Machine-learning estimates, not calculations

Calculations on a LiPb(11-20)/iron(110) junction with surrogate r2SCAN+rVV10 yield an ideal work of separation (W_sep) of 2.1 J/m².

Calculations on a gold(111)/tin disulfide (0001) junction with surrogate r2SCAN+rVV10 (remark: this method failed a lab check: work of separation) yield an ideal work of separation (W_sep) of 0.5 J/m².

With surrogate r2SCAN+rVV10, we obtain for an α-W(110)/barium peroxide (001) junction (remark: this method failed a lab check: work of separation) an ideal work of separation (W_sep) of 4.4 J/m².

Calculations on a sodium lutetium sulfide (0001)/tetragonal barium titanate (100) junction with surrogate r2SCAN+rVV10 yield an ideal work of separation (W_sep) of 1 J/m².

With surrogate r2SCAN+rVV10, we obtain for indium(101) on a Si-terminated ruthenium monosilicide (111) substrate (remark: this method has passed no lab check, and failed one on pairs that react) a separation work of 1.6 J/m².

With surrogate r2SCAN+rVV10, we obtain for I4/m Nb5Te4(100) on Fm-3m PtIn2(110) an ideal work of separation (W_sep) of 0.6 J/m².

Calculations on P63/mmc Ti(10-10) on C2/m CoGe(001) with surrogate r2SCAN+rVV10 yield an ideal work of separation (W_sep) of 5 J/m².

Calculations on Fm-3m VN(100) on Pm-3m Pd3Sn(111) with surrogate r2SCAN+rVV10 yield an ideal work of separation (W_sep) of 1.6 J/m².

Calculations on a tetragonal germanium dioxide (110)/magnesium oxide (100) junction with surrogate r2SCAN+rVV10 yield an ideal work of separation (W_sep) of 0.9 J/m².

Calculations on a Co2MnSn(100)/barium zinc oxysulfide (010) junction with surrogate r2SCAN+rVV10 (remark: this method failed a lab check: work of separation) yield an ideal work of separation (W_sep) of 1.5 J/m².

With surrogate r2SCAN+rVV10, we obtain for nickel(111) on a lead fluoride (111) substrate (remark: this method failed a lab check: a work of adhesion's change between two substrates) a separation work of 0.8 J/m².

Calculations on a HoHg(111)/cadmium telluride (110) junction with surrogate r2SCAN+rVV10 (remark: this method failed a lab check: work of separation) yield an ideal work of separation (W_sep) of 1.7 J/m².

With surrogate r2SCAN+rVV10, we obtain for a platinum digermanide (110)/tetrairon nitride (111) junction an ideal work of separation (W_sep) of 2.9 J/m².

With surrogate r2SCAN+rVV10, we obtain for Pnma PtGe(001) on Fm-3m Au(100) an ideal work of separation (W_sep) of 2.3 J/m².

Calculations on a NdPt2(100)/tetragonal yttrium disilicide (001) junction with surrogate r2SCAN+rVV10 yield an ideal work of separation (W_sep) of 3.5 J/m².

Calculations on an AuSn4(010)/Mg2NF(001) junction with surrogate r2SCAN+rVV10 (remark: this method failed a lab check: work of separation) yield an ideal work of separation (W_sep) of 0.7 J/m².